Mg<sub>6</sub>SnTe<sub>8</sub> (F-43m), (110) surface plane by ML-r²SCAN+rVV10 -> ionization potential (IP) 5.5 eV
Li2PuKSe4 (P2/m) by ML-r2SCAN -> ΔH<sub>f</sub> -1.4 eV atom⁻¹
Ca<sub>3</sub>La<sub>3</sub>Os<sub>2</sub>O<sub>12</sub> (P-1), (010) surface plane by ML-RPBE -> COOH adsorption energy using the revised PBE functional of Hammer, Hansen and Nørskov -1.0 eV
RbCoO<sub>2</sub> (P6<sub>3</sub>/mmc) by ML-r²SCAN+U -> hole effective mass m<sub>p</sub>* 5 m_e